Estimated by a model fitted to DFT

When dysprosium (0001) on top of rubidium chloride (100) is calculated with ML-estimated r²SCAN+rVV10 (remark: this method failed a lab check: work of separation), the work of separation is 0.38 J/m².

When TiAl(101) on TaN-ended TaN(11−21) (ε-TaN structure) is calculated with ML-estimated r²SCAN+rVV10 (remark: this method has passed no lab check, and failed one on pairs that react), the work of separation is 3.24 J/m².

When Co$_2$MnSi (110) on top of zinc fluoride (110) is calculated with ML-estimated r²SCAN+rVV10 (remark: this method failed a lab check: work of separation), the work of separation is 0.75 J/m².

We ran ML-estimated r²SCAN+rVV10 on PdHg (111) on top of ScPt$_3$ (100) and found that its work of separation is 3.11 J/m².

We ran ML-estimated r²SCAN+rVV10 on Pmmn Cu3Al(001) on P4/mmm TiAl(101) and found that its work of separation is 3.4 J/m².

When R-3m Ca2AsI(0001) on Pnma BaSi2O5(100) is calculated with ML-estimated r²SCAN+rVV10, the work of separation is 0.31 J/m².

We ran ML-estimated r²SCAN+rVV10 on Ti$_8$C$_5$ (0001) on top of cadmium chloride (0001) (remark: this method failed a lab check: work of separation) and found that its work of separation is 2.24 J/m².

When Y$_4$C$_5$ (010) on top of titanium trialuminide (112) is calculated with ML-estimated r²SCAN+rVV10, the work of separation is 2.4 J/m².